Estimated by a model fitted to DFT

ML-predicted r2SCAN+rVV10 run on Fm-3m Co(110)/P-43m Cu3VS4(110) interface (remark: this method failed a lab check: work of separation) finished: work of separation = 2.15 J/m²
ML-predicted r2SCAN+rVV10 run on Pmmn Cu3Ge(100)/Fm-3m ThGe(100) interface finished: work of separation = 2.11 J/m²
ML-predicted r2SCAN+rVV10 run on P63/mmc PdTe(10-10)/Pnma SrNbO3(100) interface finished: work of separation = 1.55 J/m²
ML-predicted r2SCAN+rVV10 run on P63/m Nb3Te4(10-10)/C2/c SrSiO3(11-1) interface (remark: this method failed a lab check: work of separation) finished: work of separation = 0.84 J/m²
ML-predicted r2SCAN+rVV10 run on P63/m Nb3S4(10-10)/I4/mmm Bi2O2Se(103) interface (remark: this method failed a lab check: work of separation) finished: work of separation = 1.36 J/m²
ML-predicted r2SCAN+rVV10 run on I-42d CdSnP2(110)/R-3m KHoS2(10-14) interface finished: work of separation = 0.62 J/m²
ML-predicted r2SCAN+rVV10 run on P-3m1 BaMg2Sb2(0001)/R-3m YOF(0001) interface finished: work of separation = 0.42 J/m²
ML-predicted r2SCAN+rVV10 run on C2/c GdNbO4(110) on R-3m Ba3Nb2O8(0001) finished: work of separation = 1 J/m²
ML-predicted r2SCAN+rVV10 run on P63/mmc Ru(0001)/R-3m LiPb(10-11) interface finished: work of separation = 2.42 J/m²
ML-predicted r2SCAN+rVV10 run on Fm-3m Pt(110) on P63/mmc Co(0001) finished: work of separation = 4.26 J/m²
ML-predicted r2SCAN+rVV10 run on I4/mcm Ni2B(101) on Pmc21 AlGaN2(110) [wurtzite (10-10)] (remark: this method failed a lab check: work of separation) finished: work of separation = 2.65 J/m²
ML-predicted r2SCAN+rVV10 run on Fm-3m Rh(100)/Fm-3m NaBr(100) interface (remark: this method failed a lab check: work of separation) finished: work of separation = 0.65 J/m²
ML-predicted r2SCAN+rVV10 run on Pnma PtSi(100)/R-3m SrCN2(01-12) interface (remark: this method failed a lab check: work of separation) finished: work of separation = 0.91 J/m²
ML-predicted r2SCAN+rVV10 run on P63/mmc Zr(0001)/I41md TaAs(001) interface finished: work of separation = 4.47 J/m²
ML-predicted r2SCAN+rVV10 run on R-3m NaN3(01-12)/P21/m HfSe3(001) interface finished: work of separation = 0.27 J/m²
ML-predicted r2SCAN+rVV10 run on Pbcn Mo2C(111)/Pnma YCuS2(100) interface (remark: this method failed a lab check: work of separation) finished: work of separation = 1.86 J/m²
ML-predicted r2SCAN+rVV10 run on Pt3Sn(111)/OsB2(210) (ruthenium diboride structure) interface (remark: this method has passed no lab check, and failed one on pairs that react) finished: work of separation = 3.06 J/m²
ML-predicted r2SCAN+rVV10 run on Pm-3m VTc(110) on Pnma SrHfO3(001) (remark: this method failed a lab check: work of separation) finished: work of separation = 2.17 J/m²
ML-predicted r2SCAN+rVV10 run on Pbcn V2C(111)/I4/mcm Mo5Ge3(110) interface finished: work of separation = 4.34 J/m²
ML-predicted r2SCAN+rVV10 run on Pm-3m YZn(111)/R-3c Ti2O3(0001) interface finished: work of separation = 2.99 J/m²
ML-predicted r2SCAN+rVV10 run on I4122 CdAs2(110)/R-3m RbErS2(10-14) interface finished: work of separation = 0.66 J/m²
ML-predicted r2SCAN+rVV10 run on I4/mmm ZrH2(112)/Fm-3m Pb(100) interface finished: work of separation = 1.38 J/m²
ML-predicted r2SCAN+rVV10 run on Fm-3m YH2(111)/P63/mmc Dy(0001) interface finished: work of separation = 1.98 J/m²
ML-predicted r2SCAN+rVV10 run on Im-3m Cr(100) on P6/mmm HfB2(10-11) finished: work of separation = 3.97 J/m²
ML-predicted r2SCAN+rVV10 run on Cmmm Ta5B6(010)/Pnma HfSi(001) interface finished: work of separation = 3.75 J/m²
ML-predicted r2SCAN+rVV10 run on Pm-3m MgPd(110) on F-43m InSb(100) (remark: this method failed a lab check: work of separation) finished: work of separation = 1.42 J/m²
ML-predicted r2SCAN+rVV10 run on Pm-3m CsPbBr3(100) on Fm-3m PbS(100) finished: work of separation = 0.51 J/m²
ML-predicted r2SCAN+rVV10 run on Im-3m Mo(100)/C2/c Lu2SiO5(10-1) interface (remark: this method failed a lab check: work of separation) finished: work of separation = 1.75 J/m²
ML-predicted r2SCAN+rVV10 run on Pm-3m KHgF3(110)/Fm-3m NaCl(110) interface finished: work of separation = 0.62 J/m²
ML-predicted r2SCAN+rVV10 run on Pm-3m Ba3SnO(100)/P21/c Pb2O3(10-1) interface (remark: this method failed a lab check: work of separation) finished: work of separation = 2.37 J/m²
ML-predicted r2SCAN+rVV10 run on Hf(0001)/Sc-terminated ScB2(11−21) (aluminium diboride structure) interface (remark: this method has passed no lab check, and failed one on pairs that react) finished: work of separation = 2.68 J/m²
ML-predicted r2SCAN+rVV10 run on P63/mmc Ti2InN(0001)/P4/nmm LaSF(001) interface (remark: this method failed a lab check: work of separation) finished: work of separation = 2.27 J/m²